Properties predicted by machine learning for real and hypothetical materials (not simulated directly).

K3YAc2S6 (P1) | ML-r2SCAN+rVV10 shifted to the HSE06 gap | optical constant n at 589 nm: 2.19
K2VSeO2 (P-1) | ML-r2SCAN+rVV10 shifted to the HSE06 gap | optical constant n at 589 nm: 1.99
C14H14Cl2NaN2O (P21) | ML-r2SCAN+rVV10 shifted to the HSE06 gap | optical constant n at 589 nm: 1.81
Sr2(NO3)(OH)3 (P-62m) | ML-r2SCAN+rVV10 shifted to the HSE06 gap | optical constant n at 589 nm: 1.68
ZnIn2SiN4 (P21) | ML-r2SCAN shifted to the HSE06 gap | optical constant n at 589 nm: 2.46
CsNaGdTaO5 (P4/nmm) | ML-r2SCAN shifted to the HSE06 gap | optical constant n at 589 nm: 1.89
Na3CoP3O9As (P213) | ML-r2SCAN+U shifted to the HSE06 gap | optical constant n at 589 nm: 1.64
C3H12Ga2O2Se7 (P21) | ML-r2SCAN+rVV10 shifted to the HSE06 gap | optical constant n at 589 nm: 2.33
LiMnPdO4 (Imma) | ML-r2SCAN+U shifted to the HSE06 gap | optical constant n at 589 nm: 2.60
Al3AgMoAs3O14 (R-3m) | ML-r2SCAN+U shifted to the HSE06 gap | optical constant n at 589 nm: 1.87
Ti3Sn7Se20 (Cmmm) | ML-r2SCAN shifted to the HSE06 gap | optical constant n at 589 nm: 3.55
BaRuF6 (R-3m) | ML-r2SCAN shifted to the HSE06 gap | optical constant n at 589 nm: 1.67
C4H8NLiO2 (P212121) | ML-r2SCAN+rVV10 shifted to the HSE06 gap | optical constant n at 589 nm: 1.57
rock salt caesium iodide | ML-r2SCAN shifted to the HSE06 gap+SOC | optical constant n at 589 nm: 1.73
Sb3O4I (F-43m) | ML-r2SCAN shifted to the HSE06 gap | optical constant n at 589 nm: 2.47
CaNdAlO4 (Cmmm) | ML-r2SCAN shifted to the HSE06 gap | optical constant n at 589 nm: 1.96
Mn2FeO3(AsO4) (Cm) | ML-r2SCAN+U shifted to the HSE06 gap | optical constant n at 589 nm: 2.24
Ba2Pt3O8 (C2/m) | ML-r2SCAN shifted to the HSE06 gap | optical constant n at 589 nm: 2.34
BiCuTeCl2 (Cmcm) | ML-r2SCAN shifted to the HSE06 gap | optical constant n at 589 nm: 3.54
Cu2P2O7 (P-1) | ML-r2SCAN+rVV10 shifted to the HSE06 gap | optical constant n at 589 nm: 1.79
KCdBiF6 (Imma) | ML-r2SCAN shifted to the HSE06 gap | optical constant n at 589 nm: 1.56
CsGdBeS3 (Cmcm) | ML-r2SCAN+rVV10 shifted to the HSE06 gap | optical constant n at 589 nm: 2.21
CoNbO4 (C2/m) | ML-r2SCAN+U shifted to the HSE06 gap | optical constant n at 589 nm: 2.38
Na2Cu2Si8O19 (P21/m) | ML-r2SCAN shifted to the HSE06 gap | optical constant n at 589 nm: 1.54
BaSnSSe (Pmm2) | ML-r2SCAN+rVV10 shifted to the HSE06 gap | optical constant n at 589 nm: 3.27
Fr2MnF5 (P4/mmm) | ML-r2SCAN+U shifted to the HSE06 gap | optical constant n at 589 nm: 1.49
S9H11ICuN6 (Pmn21) | ML-r2SCAN+rVV10 shifted to the HSE06 gap | optical constant n at 589 nm: 2.14
Cs3Pr2H9 (P63/mmc) | ML-r2SCAN shifted to the HSE06 gap | optical constant n at 589 nm: 1.96
Mn2HfWO6 (R3) | ML-r2SCAN+U shifted to the HSE06 gap | optical constant n at 589 nm: 2.43
LiYMo3O8 (P3m1) | ML-r2SCAN+U shifted to the HSE06 gap | optical constant n at 589 nm: 2.55
BaMn2SbP (I4mm) | ML-r2SCAN shifted to the HSE06 gap | optical constant n at 589 nm: 3.87
Ba3CaMn2O5S2 (I-4m2) | ML-r2SCAN shifted to the HSE06 gap | optical constant n at 589 nm: 2.16